formula  symmetry  method  remark  result
MgYTi3V3N8  Cm  ML-r²SCAN  -  magnetisation 0.00 T
SrVNiAs2  I-4m2  ML-r²SCAN  -  spin polarisation at Fermi level 95 %
Y12Tm10Al6Sb6Se9S19  P-1  ML-r²SCANh  4f levels left out  estimated band gap with spin-orbit coupling 0.9 eV
YSi (010) (Cmcm) on a Ru (10-11) (P6_3/mmc) substrate, lattice match 3  -  ML-r²SCAN+rVV10  -  contact potential -2.5 eV